Compound  Space group  Functional  Resistivity times mean free path [×10⁻¹⁶ Ω m²]
MgCuGe2  R-3m  ML-r2SCAN  14.0
Ir4CuGa  Cmmm  ML-r2SCAN  9.9